* SrTaF$_7$ (space group #11), point defect $\mathrm{Ti_{Ta}}$, in the growth environment that most promotes this defect: ML-r2SCAN with HSE06 band edges (remark: further charges may be stable) defect formation energy at mid-gap 0.0 eV
* YPO$_4$ (space group #141), point defect $\mathrm{H_{i}}$, in the growth environment that most promotes this defect: ML-r2SCAN with HSE06 band edges (remark: further charges may be stable) defect formation energy at mid-gap 2.2 eV
* BSb (space group F-43m), interstitial C: an ML model of the study of a defect (r2SCAN, against HSE06's band edges) (remark: further charges may be stable) E$_{form}$ (mid-gap Fermi level, growth conditions favoring the defect) 5.1 eV
* ordered MgSe$_{0.8}$S$_{0.2}$ (space group #71), point defect $\mathrm{Br_{Se}}$, in the growth environment that most promotes this defect: ML-r2SCAN with HSE06 band edges (remark: further charges may be stable) defect formation energy at mid-gap -0.6 eV
* CsTaW$_6$S$_{14}$ (space group #174), point defect $\mathrm{V_{W}}$, in the growth environment that most promotes this defect: ML-r2SCAN+rVV10 with HSE06 band edges (remark: further charges may be stable) defect formation energy at mid-gap 3.5 eV
* BaAs$_8$ (space group #2), point defect $\mathrm{O_{As}}$, in the growth environment that most promotes this defect: ML-r2SCAN with HSE06 band edges (remark: further charges may be stable) defect formation energy at mid-gap 1.7 eV
* SiO$_2$ (space group #8), point defect $\mathrm{Zn_{Si}}$: an ML model of the study of a defect (r2SCAN, against HSE06's band edges) (remark: further charges may be stable) E$_{form}$ (mid-gap Fermi level, growth conditions favoring the defect) 2.7 eV
* CeO$_2$ (space group #225), point defect $\mathrm{Zn_{i}}$, in the growth environment that most promotes this defect: ML-r2SCAN with HSE06 band edges (remark: further charges may be stable) defect formation energy at mid-gap 1.2 eV
* Ca4Al2Si2O11 (space group C2), B on Si's site, in the growth that favours it most: ML-r2SCAN with HSE06 band edges (remark: further charges may be stable) defect formation energy at mid-gap -0.5 eV
* AcCl$_3$ (space group #176), point defect $\mathrm{Cu_{i}}$, in the growth environment that most promotes this defect: ML-r2SCAN+rVV10 with HSE06 band edges (remark: further charges may be stable) defect formation energy at mid-gap 0.9 eV
* Tl3SbS3 (space group R3m), P on S's site, in the growth that favours it most: ML-r2SCAN+rVV10 with HSE06 band edges (remark: further charges may be stable) defect formation energy at mid-gap 1.3 eV
* CsTeSe$_3$ (space group #14), point defect $\mathrm{N_{Se}}$, in the growth environment that most promotes this defect: ML-r2SCAN+rVV10 with HSE06 band edges (remark: further charges may be stable) defect formation energy at mid-gap 3.1 eV
* ZnGeAsP (space group #9), point defect $\mathrm{Ga_{Ge}}$, in the growth environment that most promotes this defect: ML-r2SCAN with HSE06 band edges (remark: further charges may be stable) defect formation energy at mid-gap -0.2 eV
* ordered AgGaSe$_{1.5}$S$_{0.5}$ (space group #5), point defect $\mathrm{Br_{Se}}$: an ML model of the study of a defect (r2SCAN, against HSE06's band edges) (remark: further charges may be stable) E$_{form}$ (mid-gap Fermi level, growth conditions favoring the defect) 0.7 eV
* GeAsS (space group Pnna), O on S's site, in the growth that favours it most: ML-r2SCAN+rVV10 with HSE06 band edges (remark: further charges may be stable) defect formation energy at mid-gap 0.7 eV
* ordered Hf$_{0.25}$Zr$_{0.75}$O$_2$ (space group #1), point defect $\mathrm{V_{Hf}}$, in the growth environment that most promotes this defect: ML-r2SCAN with HSE06 band edges (remark: further charges may be stable) defect formation energy at mid-gap 2.5 eV
* MgAs4 (space group P41212), Ge on As's site, in the growth that favours it most: ML-r2SCAN with HSE06 band edges (remark: further charges may be stable) defect formation energy at mid-gap 0.5 eV
* ordered K$_{1.5}$Li$_{1.5}$As (space group #166), point defect $\mathrm{V_{Li}}$, in the growth environment that most promotes this defect: ML-r2SCAN+rVV10 with HSE06 band edges (remark: further charges may be stable) defect formation energy at mid-gap 0.5 eV
* In$_2$GeTe (space group #122), point defect $\mathrm{Sb_{Te}}$: an ML model of the study of a defect (r2SCAN+rVV10, against HSE06's band edges) (remark: further charges may be stable) E$_{form}$ (mid-gap Fermi level, growth conditions favoring the defect) 0.5 eV
* Ba2CrO5 (space group C2/m), Co on Cr's site: an ML model of the study of a defect (r2SCAN, against HSE06's band edges, with one trapped carrier's self-interaction removed) (remark: further charges may be stable) E$_{form}$ (mid-gap Fermi level, growth conditions favoring the defect) 1.9 eV
* AgBi4F13 (space group I-4), interstitial H, in the growth that favours it most: ML-r2SCAN with HSE06 band edges (remark: further charges may be stable) defect formation energy at mid-gap 1.2 eV
* HgBeS$_2$ (space group #115), point defect $\mathrm{O_{S}}$: an ML model of the study of a defect (r2SCAN, against HSE06's band edges) (remark: further charges may be stable) E$_{form}$ (mid-gap Fermi level, growth conditions favoring the defect) 1.7 eV
* Li$_2$Ti$_6$O$_{13}$ (space group #12), point defect $\mathrm{Al_{Ti}}$, in the growth environment that most promotes this defect: ML-r2SCAN with HSE06 band edges (remark: further charges may be stable) defect formation energy at mid-gap 0.6 eV
* Mg$_3$H$_4$O (space group #164), point defect $\mathrm{N_{H}}$, in the growth environment that most promotes this defect: ML-r2SCAN with HSE06 band edges (remark: further charges may be stable) defect formation energy at mid-gap 1.6 eV